# Values estimated by a neural network for real and hypothetical materials

When W on Nb's site in NbON [C2/m] is calculated with ML-HSE06 (remark: further charges may be stable), the E(1+/0) - E_VBM is 2.71 eV.